Estimated by a model fitted to DFT

## VTc(111) (Pm-3m)/LaN(100) (Fm-3m) stack
estimated r²SCAN+rVV10 results
remark: this method failed a lab check: work of separation
W_sep: 2.8 J/m²

## V3Ge(110) (Pm-3n)/PdS(101) (P4_2/m) stack
estimated r²SCAN+rVV10 results
remark: this method failed a lab check: work of separation
W_sep: 4.7 J/m²